Output of a DFT surrogate for real and hypothetical materials (not simulated directly).

ThSi3O8 (C2/m), (20-1) face, from the bulk band edges
functional: ML-HSE
ionization energy: 9.18 eV

La2OS2 (P21/c), (001) face, from the bulk band edges
functional: ML-HSE
ionization energy: 6.04 eV

Rb-K-Na-Bi compound Rb4KNaBi2 (P-6m2), (11-22) face, from the bulk band edges
functional: ML-r2SCAN+rVV10
ionization energy: 2.29 eV

LiTl2MoF6 (Fm-3m), (100) surface, from the bulk band edges
functional: ML-r2SCAN+U
ionization energy: 5.12 eV

SrLa2Cr2ThO9 (Cmmm), (110) face, from the bulk band edges
functional: ML-r2SCAN+U
ionization energy: 3.64 eV

MgB2SnAs4 (I-42m), (001) face, from the bulk band edges
functional: ML-r²SCAN
ionization energy: 5.06 eV

aluminum sulfide (Al2S3) (Imm2), (010) face, from the bulk band edges
functional: ML-r²SCAN
ionization energy: 6.41 eV

calcium lanthanum gallium oxide (CaLaGa3O7) (P21), (10-1) face, from the bulk band edges
functional: ML-HSE
ionization energy: 7.76 eV

BaAgSb (P63/mmc), (10-11) surface, from the bulk band edges
functional: ML-HSE
ionization energy: 2.46 eV

magnesium molybdenum oxide (MgMoO4) (Cmcm), (021) face, from the bulk band edges
functional: ML-r2SCAN+U
ionization energy: 8.80 eV

calcium radium oxide (Ca5RaO6) (C2/m), (010) face, from the bulk band edges
functional: ML-HSE
ionization energy: 4.24 eV

gadolinium hafnium oxide (Gd2HfO5) (Cmcm), (130) face, from the bulk band edges
functional: ML-HSE
ionization energy: 6.36 eV

InBAlSb3 (Imm2), (010) face, from the bulk band edges
functional: ML-HSE
ionization energy: 4.64 eV

lithium barium zirconium fluoride (Li2BaZrF8) (I-4), (100) face, from the bulk band edges
functional: ML-r²SCAN
ionization energy: 9.26 eV

Ca2Gd2O5 (P63/mmc), (10-10) surface, from the bulk band edges
functional: ML-r²SCAN
ionization energy: 4.72 eV

barium sodium calcium telluride (BaNa2CaTe3) (Pm), (101) face, from the bulk band edges
functional: ML-HSE
ionization energy: 4.73 eV

K3Y2PuS6 (C2/m), (100) surface, from the bulk band edges
functional: ML-r2SCAN+rVV10
ionization energy: 3.27 eV

aluminum bismuth rhodium fluoride (Al3Bi2RhF18) (P2/m), (111) face, from the bulk band edges
functional: ML-HSE
ionization energy: 9.03 eV

MgCr2Ge4O12 (C2), (001) surface, from the bulk band edges
functional: ML-HSE
ionization energy: 8.06 eV

KLiBeNb2O7 (Pca21), (201) face, from the bulk band edges
functional: ML-r²SCAN
ionization energy: 6.72 eV

strontium yttrium telluride (SrY2Te4) (P2/m), (100) face, from the bulk band edges
functional: ML-HSE
ionization energy: 4.55 eV

Tl2EuSiSe4 (I-42m), (100) face, from the bulk band edges
functional: ML-r²SCAN
ionization energy: 4.36 eV

NaNbO4 (I41md), (100) surface, from the bulk band edges
functional: ML-HSE
ionization energy: 7.19 eV

technetium telluride (TcTe2) (P63/mmc), (0001) face, from the bulk band edges
functional: ML-HSE
ionization energy: 4.97 eV